Rough figures, taken from calculations and perturbed at random

formula  space group  case  functional  remark  result
diamond  -  Si occupying one C site and an empty C lattice site on neighbouring sites  approximate HSE06  -  +1/0 charge-state transition energy above the VBM -0.29 eV
bulk hexagonal BN  -  Si_B substitutional defect next to N on the B sublattice  approximate HSE06  -  binding energy (attraction positive) for N_B(+1) + Si_B(+1) → N_B–Si_B(+2) -0.66 eV
β-Ga2O3  -  N_O substitutional defect next to Al on the Ga sublattice  approximate HSE06  Al_Ga–N_O(+4) has rearranged away from the named sites; Al_Ga–N_O(+3) has rearranged away from the named sites; the host may rearrange around Al_Ga–N_O(+4)  +4/+3 level, VBM-referenced 1.37 eV
wurtzite GaN  P63mc  nearest-neighbor pair of a H atom at an interstitial site and a V_Ga vacancy  approximate HSE06  -  0/-1 level relative to the VBM 0.74 eV
monoclinic HfO2  P21/c  one C atom in place of a host O atom and C occupying one O site side by side  approximate HSE06  a level of C_O–C_O may be missing  stabilization energy of the pair in C_O(-2) + C_O(+1) → C_O–C_O(-1) 3.85 eV
4H-SiC  -  complex of F substituting for C and Mg at a Si site  approximate HSE06  at or just beyond a band edge in HSE06  E(+2/+1) − E_VBM -0.03 eV
wurtzite AlN  -  1NN complex of the V_Al defect with Ca on the Al sublattice  approximate HSE06  Ca_Al–v_Al(+2) can rearrange into a lower defect; the host may rearrange around Ca_Al–v_Al(+2); Ca_Al–v_Al can rearrange into a lower defect; v_Al can rearrange into a lower defect  reaction energy gain for Ca_Al(+1) + v_Al(+1) → Ca_Al–v_Al(+2) 1.95 eV
zinc-blende GaAs  -  Sb on interstitial sites with charge +1  approximate r2SCAN  -  kinetic barrier to long-range diffusion (in all three dimensions) 1.46 eV
Hf0.5Zr0.5O2 in hafnia's polar orthorhombic form, with Hf and Zr in alternate (001) planes  -  C at an O site next to N in place of one O atom  approximate HSE06  a level of C_O–N_O may be missing  pair binding energy (C_O(0) + N_O(-1) → C_O–N_O(-1)) 0.9 eV
hcp cobalt metal  P63/mmc  vacancy-mediated vanadium diffusion on the Co sublattice  approximate r2SCAN  -  three-dimensional migration energy 1.01 eV
tetragonal SrTiO3  -  nearest-neighbor pair of Sc substituting for Ti and substitutional La on the Sr sublattice  approximate HSE06  sensitive to the host's soft mode; the perfect host can distort, which the reference lacks  binding energy (positive if they attract) (between neutral defects) 3 eV
rutile TiO2  -  diffusing H interstitials [+1]  approximate HSE06  The test that the top is a first-order saddle didn't settle  hopping barrier for long-range diffusion (along [0 0 1]) 0.85 eV